# Machine-learning estimates for real and hypothetical materials

Task: estimate the ML-r²SCAN result for amorphous 42.1ZrO2·19.1Ga2O3·26.3WO3·12.5In2O3 (remark: a learned potential made the glass).
Answer: static k value 15.5